Throughout this document, values are a machine-learned model's estimates of what the named functional would produce, not calculations or measurements. Some random noise has been added.

The ML-predicted HSE06 functional places the trap binding energy (last interstitial only, all species neutral, positive if trapped) for a vacancy decorated with three B on adjacent substitutional sites in diamond cubic Si (Fd-3m) after capturing interstitial Na at about 4.13 eV.
For reference, the ML-predicted HSE06 total binding energy for a monovacancy with two Ga and two C substituted in its first shell in elemental silicon (remark: all defects neutral) is 3.6 eV.
The interstitial binding energy (relative to the existing neutral cluster and a distant neutral interstitial, positive if bound) for an extra S atom between lattice sites held at the Ga3V complex in diamond cubic Si (Fd-3m), according to ML-predicted HSE06, is about 5.8 eV.
Evaluating the incremental binding energy (separate cluster and interstitial minus the combined complex, all neutral) for the defect in diamond cubic Si (Fd-3m) made by adding the O_i defect to a single N4V defect with ML-predicted HSE06 gives about -1.6 eV.
If ML-predicted HSE06 is used for a complex of an aluminum interstitial defect and a substitutional aluminum impurity in Ge (germanium), the resulting binding energy (positive if they attract) (between neutral defects) is 1.3 eV.
Evaluating the Eb (positive if bound) for neutral pair from neutral constituents for the Te(Si)-Ti(i) complex in silicon (Si) with ML-predicted HSE06 gives about 0.77 eV.
The table lists the ML-predicted HSE06 binding energy of the complex (positive means attraction) for neutral defects for the calcium-hafnium pair (Ca_Si–Hf_i) in zincblende SiGe (alloy in an ordered configuration) as 2.49 eV.
System: an Ag–Mn defect pair (Ag<sub>i</sub>–Mn<sub>Si</sub>) in zincblende Si<sub>0.5</sub>Ge<sub>0.5</sub> (ordered arrangement of the alloy atoms); functional: ML-predicted HSE06; binding energy E<sub>b</sub> (> 0 is attractive) for neutral defects: 1.97 eV.
